Estimated by a model fitted to DFT

TiAl(101) on VN(001) (rock salt structure) by ML-predicted r2SCAN+rVV10 (remark: this method has passed no lab check, and failed one on pairs that react) → work of separation 2.48 J/m²
tetragonal Mo2B(001)/tetragonal Zr5Te4(100) interface by ML-predicted r2SCAN+rVV10 → work of separation 2.11 J/m²
tetragonal HgI2(001)/hexagonal Si3N4(11-20) interface by ML-predicted r2SCAN+rVV10 → work of separation 0.46 J/m²
Cmcm VB(010) on Pm-3m LaMg(100) by ML-predicted r2SCAN+rVV10 → work of separation 2.81 J/m²
Pm-3m PrB6(111) on R-3c InF3(0001) by ML-predicted r2SCAN+rVV10 (remark: this method failed a lab check: work of separation) → work of separation 0.88 J/m²
face-centered cubic Pb(111)/hexagonal PtSn(10-10) interface by ML-predicted r2SCAN+rVV10 → work of separation 1.39 J/m²
Pmmn RuB2(100) on P63/mmc Ti2GaN(0001) by ML-predicted r2SCAN+rVV10 → work of separation 5.39 J/m²
cubic YPt3(100)/antifluorite K2Te(111) interface by ML-predicted r2SCAN+rVV10 (remark: this method failed a lab check: work of separation) → work of separation 1.12 J/m²
hexagonal AuSn(0001)/tetragonal HfH2(101) interface by ML-predicted r2SCAN+rVV10 → work of separation 2.09 J/m²
hexagonal AlB2(0001)/C54 RuAl2(001) interface by ML-predicted r2SCAN+rVV10 (remark: this method failed a lab check: work of separation) → work of separation 3.14 J/m²
tetragonal Mo3B2(110)/antifluorite K2S(110) interface by ML-predicted r2SCAN+rVV10 (remark: this method failed a lab check: work of separation) → work of separation 1.1 J/m²
Fm-3m Co2FeAl(100) on I4/mmm Mn3Ga(001) by ML-predicted r2SCAN+rVV10 → work of separation 5.18 J/m²
cubic V3Si(100)/tetragonal WB(001) interface by ML-predicted r2SCAN+rVV10 → work of separation 4.35 J/m²
trigonal Mg3Sb2(10-11)/orthorhombic BaCu2S2(001) interface by ML-predicted r2SCAN+rVV10 → work of separation 1.05 J/m²
orthorhombic LaGaO3(001)/tetragonal InGaP2(112) [zincblende (110)] interface by ML-predicted r2SCAN+rVV10 → work of separation 1.53 J/m²
orthorhombic ZrSi(001)/monoclinic TaSb2(20-1) interface by ML-predicted r2SCAN+rVV10 → work of separation 1.82 J/m²